* Ba3SiO5 in I4/mcm, (101) facet, from the bulk band edges: ML-HSE06 hybrid DFT E_vac − E_CBM -0.07 eV
* Ba2Cu(AsO4)2 in C2/m, (100) facet, from the bulk band edges: ML-HSE06 hybrid DFT E_vac − E_CBM 3.54 eV
* Rb2FeGeO4 in I-4, (110) surface, from the bulk band edges: ML-HSE06 hybrid DFT E_vac − E_CBM 0.94 eV
* C2H4O6As2Sn2 in P21/c, (010) surface, from the bulk band edges: ML-HSE06 hybrid DFT E_vac − E_CBM 1.80 eV
* Sr2CaUS6 in P21/c, (100) surface, from the bulk band edges: ML-HSE06 hybrid DFT E_vac − E_CBM 4.10 eV
* CaSnTe2 in P21/c, (100) facet, from the bulk band edges: ML-HSE06 hybrid DFT E_vac − E_CBM 3.52 eV
* Ag2ZnSnSeS3 in Cm, (40-1) facet, from the bulk band edges: ML-HSE06 hybrid DFT E_vac − E_CBM 5.06 eV
* CsTlCdBr4 in P-1, (01-1) surface, from the bulk band edges: ML-HSE06 hybrid DFT E_vac − E_CBM 2.42 eV
* Li4Mn3O7 in P-1, (-211) facet, from the bulk band edges: ML-HSE06 hybrid DFT E_vac − E_CBM 2.64 eV
* EuI2 in Pnma, (210) facet, from the bulk band edges: ML-HSE06 hybrid DFT E_vac − E_CBM 2.58 eV
* CdBi2 in Pna21, (100) surface, from the bulk band edges: ML-HSE06 hybrid DFT E_vac − E_CBM 3.66 eV
* AlCrO3 in Cm, (110) facet, from the bulk band edges: ML-HSE06 hybrid DFT E_vac − E_CBM 2.13 eV
* GeSi2S6 in I-42d, (110) facet, from the bulk band edges: ML-r2SCAN+rVV10 E_vac − E_CBM 4.02 eV
* Ge5Sb2Te5 in Cc, (010) surface, from the bulk band edges: ML-r2SCAN meta-GGA E_vac − E_CBM 4.11 eV
* Ba2Bi2O2Se3 in C2/m, (010) facet, from the bulk band edges: ML-HSE06 hybrid DFT E_vac − E_CBM 3.27 eV
* Sc4NS3Cl3 in P63mc, (11-20) facet, from the bulk band edges: ML-r2SCAN meta-GGA E_vac − E_CBM 3.91 eV
* Ag2BeSnSe4 in I-4, (310) facet, from the bulk band edges: ML-r2SCAN meta-GGA E_vac − E_CBM 4.98 eV
* MgMn3S4 in P-43m, (110) facet, from the bulk band edges: ML-r2SCAN+rVV10 E_vac − E_CBM 3.63 eV
* Y2TeO6 in P212121, (001) facet, from the bulk band edges: ML-HSE06 hybrid DFT E_vac − E_CBM 2.49 eV
* BaSnO3 in Pnma, (001) facet, from the bulk band edges: ML-HSE06 hybrid DFT E_vac − E_CBM 3.61 eV
* Er4Al4O11 in Pm, (001) facet, from the bulk band edges: ML-HSE06 hybrid DFT (remark: 4f levels left out) E_vac − E_CBM 1.09 eV
* SrZn(CN2)2 in Pbca, (001) facet, from the bulk band edges: ML-HSE06 hybrid DFT E_vac − E_CBM 1.93 eV
* Zr3Sb3PdRh2 in I-4, (110) facet, from the bulk band edges: ML-r2SCAN meta-GGA E_vac − E_CBM 3.50 eV
* SiTeO5 in Pna21, (001) surface, from the bulk band edges: ML-HSE06 hybrid DFT E_vac − E_CBM 6.00 eV